Estimated by a model fitted to DFT

Task: estimate the surrogate HSE result for an antimony–vacancy defect pair (Sb(Si)–V(Si)) in 4H-silicon carbide.
Answer: binding energy of the complex (positive if bound) for neutral pair from neutral constituents 2.6 eV

Task: estimate the ML-HSE result for a selenium–titanium defect pair (Se(O)–Ti(Hf)) in monoclinic hafnium oxide (space group P21/c) (remark: shallow levels aren't counted).
Answer: (4+/2+) level's depth below the conduction band minimum 4.3 eV

Task: estimate the ML-HSE result for a fluorine–sulfur defect pair (F(C)–S(C)) in carbon (C) (space group Fd-3m) (remark: shallow levels aren't counted).
Answer: (0/−) level relative to the valence band maximum 3.46 eV

Task: estimate the estimated HSE result for migration of the chromium interstitial in zirconia (ZrO2) (space group P21/c) (monoclinic, q=+1).
Answer: migration barrier 2.69 eV

Q: What does surrogate HSE give for migration of the manganese interstitial in hafnium silicate (HfSiO4) (space group I41/amd) (zircon-type, q=+3)?
A: The migration barrier is 0.68 eV.

Task: estimate the ML-estimated HSE result for an aluminum–nitrogen defect pair (Al(i)–N(i)) in 2H-aluminum nitride.
Answer: binding energy of the complex (positive if bound) for EF at the VBM -1.65 eV

Q: What does ML-HSE give for a vacancy–sodium defect pair (V(Ti)–Na(i)) in rutile titanium dioxide?
A: The binding energy of the complex (positive if bound) for Fermi level at the host's own trapped hole's level is 0.63 eV.

Task: estimate the surrogate HSE result for a calcium–silicon defect pair (Ca(Zr)–Si(Zr)) in ordered Hf0.5Zr0.5O2 (space group Pc) (ordered alloy).
Answer: binding energy of the complex (positive if bound) for neutral pair from neutral constituents 1.26 eV

Q: What does estimated HSE give for Al on Ga's site next to Nb on Ga's site in wurtzite GaN (space group P63mc)?
A: The binding energy of the complex (positive if bound) for neutral pair from neutral constituents is 0.02 eV.

Task: estimate the ML-HSE result for Ta on Ga's site next to a vacancy of Ga in zinc-blende GaAs (space group F-43m) (remark: shallow levels aren't counted).
Answer: (−/2−) level relative to the valence band maximum 1.17 eV

Task: estimate the ML-HSE result for Ag on B's site next to a vacancy of N in h-BN (space group P63/mmc).
Answer: binding energy of the complex (positive if bound) for Ag(B)²⁻ + V(N)⁺ ⇌ (Ag(B)-V(N))⁻ 6.38 eV

Task: estimate the ML-estimated HSE result for a germanium–lutetium defect pair (Ge(Ga)–Lu(Ga)) in monoclinic gallium oxide.
Answer: binding energy of the complex (positive if bound) for Ge(Ga)⁺ + Lu(Ga)⁰ ⇌ (Ge(Ga)-Lu(Ga))⁺ 0.03 eV

Q: What does estimated HSE give for a magnesium–sulfur defect pair (Mg(Si)–S(N)) in beta-silicon nitride?
A: The binding energy of the complex (positive if bound) for Mg(Si)²⁻ + S(N)⁺ ⇌ (Mg(Si)-S(N))⁻ is 1.84 eV.